Machine-learning estimates, not calculations

{"formula": "beta-Si3N4", "sg": "P63/m", "case": "Cd on Si's site next to S on N's site", "xc": "ML-predicted HSE06 hybrid DFT", "remark": "shallow levels aren't counted", "(0/-) defect level above the top of the valence band [eV]": 1.1}
{"formula": "2H-MoS2", "sg": "P63/mmc", "case": "Mg on Mo's site next to O on S's site", "xc": "ML-HSE06 hybrid DFT", "remark": "shallow levels aren't counted", "(2-/3-) defect level above the top of the valence band [eV]": 1.14}
{"formula": "InGaZnO4", "sg": "P2/m", "case": "Be on Zn's site next to Sn on Ga's site, an ordered alloy", "xc": "surrogate HSE06 hybrid DFT", "pairing energy (Fermi energy at the conduction band edge, positive = bound) [eV]": 0.11}
{"formula": "rhombohedral LaAlO3", "sg": "R-3c", "case": "Hf on Al's site next to Ta on La's site", "xc": "ML-HSE06 hybrid DFT", "remark": "shallow levels aren't counted", "(+/0) defect level above the top of the valence band [eV]": 4.91}
{"formula": "w-AlN", "case": "P-P pair (P_N–P_N)", "xc": "estimated HSE06 hybrid DFT", "remark": "shallow levels aren't counted", "(+/0) defect level above the top of the valence band [eV]": 1.55}
{"formula": "3C-SiC", "sg": "F-43m, no. 216", "case": "Al-In pair (Al_Si–In_Si)", "xc": "ML-estimated HSE06 hybrid DFT", "remark": "shallow levels aren't counted", "(0/-) defect level above the top of the valence band [eV]": 0.42}
{"formula": "β-Ga2O3", "sg": "C2/m, no. 12", "case": "F-Re pair (F_O–Re_Ga)", "xc": "ML-estimated HSE06 hybrid DFT", "remark": "shallow levels aren't counted", "(2+/+) defect level below the bottom of the conduction band [eV]": 1.13}
{"formula": "zinc selenide (ZnSe)", "sg": "F-43m, no. 216", "case": "interstitial Ti (Ti_i) diffusion, zinc-blende, q=+2", "xc": "ML-estimated HSE06 hybrid DFT", "migration barrier [eV]": 1.25}